Machine-learning estimates for materials that may not exist:

trigonal KZr5Se6 [P-3, trigonal] by ML-hybrid DFT (HSE06) => estimated energy gap 0.00 eV
Mn4Al12Ni3Ru [P3m1] by ML-hybrid DFT (HSE06) => estimated energy gap 0.00 eV